Task: estimate the ML-r2SCAN+rVV10 with HSE06 band edges result for Pm-3m YMg(100) on Cmc21 K2Se3(110) (remark: this method failed a lab check).
Answer: Schottky barrier Φn 0.67 eV

Q: What does ML-r2SCAN give for TiSc14HfO24 [P-1, no. 2]?
A: The G-modulus is 84 GPa.